Estimated by a model fitted to DFT

Crystal; Method; Remark; Work per unit area to separate the interface into two free surfaces [J m-2]
cubic TiRu(100) grown on hexagonal PtSn(10-10); ML-r2SCAN+rVV10; -; 3.38
tetragonal WSi₂(001) grown on tetragonal TaTe₄(100); ML-r2SCAN+rVV10; -; 0.89
TiSi₂(111) [Fddd] grown on orthorhombic BaZnF₄(110); ML-r2SCAN+rVV10; this method failed a lab check: work of separation; 0.73
413 MAX phase AlTi₄N₃(0001) grown on cubic TiN(100); ML-r2SCAN+rVV10; -; 3.15
hexagonal Nb₂AlC(0001) grown on cubic ZrOS(110); ML-r2SCAN+rVV10; this method failed a lab check: work of separation; 2.61
P-Ti₃AlC(111) grown on cubic TmMg(110); ML-r2SCAN+rVV10; -; 3.17
hexagonal Zr₅Al₃C(0001) grown on trigonal SrZn₂P₂(0001); ML-r2SCAN+rVV10; this method failed a lab check: work of separation; 2.12
orthorhombic ZrGe₂(010) grown on tetragonal NbRu(111); ML-r2SCAN+rVV10; -; 4.22
antifluorite Na₂O(111) grown on hexagonal BN(0001); ML-r2SCAN+rVV10; -; 0.27
cubic Yb(100) grown on orthorhombic CaSnO₃(010); ML-r2SCAN+rVV10; this method failed a lab check: work of separation; 3.05
hexagonal Mg(10-10) grown on monoclinic TaON(100); ML-r2SCAN+rVV10; this method failed a lab check: work of separation; 1.5
TaN(10-11) [P-6m2] grown on inverse perovskite Ti₃InN(100); ML-r2SCAN+rVV10; -; 3.77